Surrogate-model predictions for real and hypothetical materials (not simulated directly):

We ran ML-r2SCAN+rVV10 on Fe(110) on W2C(101) (ζ-Fe2N structure) (remark: this method failed a lab check) and found that its work of interfacial separation per unit area is 4.41 J/m^2. When K3TlGaGe2Cl9 (P-1) is calculated with ML-r2SCAN+rVV10, the enthalpy of formation is -1.51 eV per atom. We ran ML-r2SCAN+rVV10 on ZnCO3 (P4_122) and found that its shear modulus G is 46.8 GPa. When Ta3Cr3Mo5Pt10 (P1) is calculated with ML-HSE06 hybrid DFT, the estimated bandgap is 0.00 eV. We ran ML-r2SCAN meta-GGA on a largely disordered Sn3Be electrode on ZrO2 (remark: a learned potential made the glass; this method failed a lab check) and found that its effective metal work function is 3.90 eV. When CaMgGeO4 olivine is calculated with ML-r2SCAN+U, the K0 is 107 GPa. We ran ML-r2SCAN+rVV10 on Ti2Ta (P6/mmm) and found that its enthalpy of formation is 0.08 eV per atom. When a Sr-for-Sc substitution in Sc2S3 (C2/m) is calculated with ML-HSE06 hybrid DFT (remark: further charges may be stable), the trap level Et − Ev (0/−1) is 0.04 eV. We ran ML-r2SCAN meta-GGA on Ba2Lu2O5 (Ima2) and found that its estimated bandgap is 2.79 eV. When LaGaO3/LaAlO3 on NdGaO3(001) is calculated with an ML model of a dielectric-dependent hybrid with spin–orbit coupling (remark: this method failed a lab check), the valence-band edge of LaGaO3 above that of LaAlO3 is -0.12 eV. We ran ML-r2SCAN+U on NaVF6 (R-3) (T = 300 K) and found that its lattice thermal conductivity κl in the absence of isotopic disorder is 1.09 W m-1 K-1. When P63/mmc Os(0001) on P2/c ScNbO4(010) is calculated with ML-r2SCAN+rVV10 (remark: this method failed a lab check), the interface separation energy is 1.47 J/m^2.